Learned estimates of DFT results for real and hypothetical materials (not first-principles results).

ML-r2SCAN meta-GGA run on Nb6IrAg5 (Immm) finished: minimum unscreened plasma energy over polarizations = 3.5 eV
ML-r2SCAN meta-GGA run on ZrPd6Cu (P4/mmm) finished: minimum unscreened plasma energy over polarizations = 3.9 eV
ML-r2SCAN meta-GGA run on LaAuPdSn2 (P2_1/m) finished: minimum unscreened plasma energy over polarizations = 4.3 eV
ML-r2SCAN meta-GGA run on Mg2BiGe (P6_3/mmc) finished: minimum unscreened plasma energy over polarizations = 2.8 eV
ML-r2SCAN meta-GGA run on CoAl5 (Cmmm) finished: minimum unscreened plasma energy over polarizations = 4.7 eV
ML-r2SCAN meta-GGA run on AuHfO3 (Pmmm) finished: minimum unscreened plasma energy over polarizations = 0.7 eV
ML-r2SCAN meta-GGA run on La5MgSi4 (P4/mmm) finished: minimum unscreened plasma energy over polarizations = 1.3 eV
ML-r2SCAN meta-GGA run on Ca3Mg3Ni3P2Rh (P4/mmm) finished: minimum unscreened plasma energy over polarizations = 2.1 eV
ML-r2SCAN meta-GGA run on YMgRh2Ge2 (P-3m1) finished: minimum unscreened plasma energy over polarizations = 3.9 eV
ML-r2SCAN meta-GGA run on Sc5Al4 (C2/m) finished: minimum unscreened plasma energy over polarizations = 2.0 eV
ML-r2SCAN meta-GGA run on Mn3Si4 (Amm2) finished: minimum unscreened plasma energy over polarizations = 1.6 eV
ML-r2SCAN meta-GGA run on LaPd2Sb2 (P4/nmm) finished: minimum unscreened plasma energy over polarizations = 2.9 eV
ML-r2SCAN meta-GGA run on Ca2Al8Ga6PdAu15 (P4/nmm) finished: minimum unscreened plasma energy over polarizations = 3.6 eV
ML-r2SCAN meta-GGA run on Zn6Ga6AgAu (C2/m) finished: minimum unscreened plasma energy over polarizations = 5.8 eV
ML-r2SCAN meta-GGA run on YPd2In (P4/mmm) finished: minimum unscreened plasma energy over polarizations = 5.3 eV
ML-r2SCAN meta-GGA run on Zn8Cu2PtAu4 (C2/m) finished: minimum unscreened plasma energy over polarizations = 6.3 eV
ML-r2SCAN meta-GGA run on Y2Rh2Si (C2/c) finished: minimum unscreened plasma energy over polarizations = 2.3 eV
ML-r2SCAN+rVV10 run on BaGa2Bi (Cmcm) finished: minimum unscreened plasma energy over polarizations = 2.1 eV
ML-r2SCAN meta-GGA run on Mg2AgNiN2 (Pmmm) finished: minimum unscreened plasma energy over polarizations = 0.9 eV
ML-r2SCAN meta-GGA run on Hf2AgGe2 (C2/m) finished: minimum unscreened plasma energy over polarizations = 2.8 eV
ML-r2SCAN meta-GGA run on Mg3In25Sn2Ir30 (Immm) finished: minimum unscreened plasma energy over polarizations = 3.6 eV
ML-r2SCAN meta-GGA run on VFeIrPt (Pmmm) finished: minimum unscreened plasma energy over polarizations = 4.4 eV
ML-r2SCAN meta-GGA run on CrUSe3 (Pnma) finished: minimum unscreened plasma energy over polarizations = 0.8 eV
ML-r2SCAN meta-GGA run on Pd2Ge2Ag3 (P6_3mc) finished: minimum unscreened plasma energy over polarizations = 4.3 eV